Machine-learning estimates, not calculations

lanthanum(111) in contact with lead(II) oxide (001) / ML-r2SCAN+rVV10 (remark: this method failed a lab check: a work of adhesion's change between two substrates) / work of separation: 0.62 J/m²
NaCl-type PaAs(100)/trigonal silver subfluoride (10-10) interface / ML-r2SCAN+rVV10 / work of separation: 2.5 J/m²
hexagonal yttrium disilicide (11-20)/cubic calcium(111) interface / ML-r2SCAN+rVV10 / work of separation: 1.85 J/m²
Fd-3m YIr2(111) on F-43m HfPdSn(100) / ML-r2SCAN+rVV10 (remark: this method failed a lab check: work of separation) / work of separation: 3.35 J/m²
B2 LiTl(110)/monoclinic Cu6Sn5(100) interface / ML-r2SCAN+rVV10 / work of separation: 1.31 J/m²
P6/mmm TaB2(10-11) on P42/mnm ZnF2(100) / ML-r2SCAN+rVV10 (remark: this method failed a lab check: work of separation) / work of separation: 0.76 J/m²
I41/amd Mo2N(001) on Pnma SrIn2O4(001) / ML-r2SCAN+rVV10 (remark: this method failed a lab check: work of separation) / work of separation: 2 J/m²
NaCl-type lithium iodide (111)/ε-GaSe(0001) interface / ML-r2SCAN+rVV10 / work of separation: 0.2 J/m²
orthorhombic platinum silicide (100)/cubic indium antimonide (111)A interface / ML-r2SCAN+rVV10 (remark: this method failed a lab check: work of separation) / work of separation: 1.49 J/m²
half-Heusler ZrCoBi(110)/cubic ScPdSb(100) interface / ML-r2SCAN+rVV10 / work of separation: 1.75 J/m²
orthorhombic magnesium germanium nitride (010)/orthorhombic perovskite yttrium scandate (100) interface / ML-r2SCAN+rVV10 / work of separation: 1.69 J/m²
delafossite PtCoO2(0001)/tetragonal hafnium dihydride (112) interface / ML-r2SCAN+rVV10 / work of separation: 4.89 J/m²